| Compound | Functional | Valence offset (film less substrate) [eV] |
|---|---|---|
| RbAgO(110) (I4/mmm) on a RuSb2(101) (Pnnm) substrate | ML-r2SCAN+rVV10 with HSE06 band edges | -1.79 |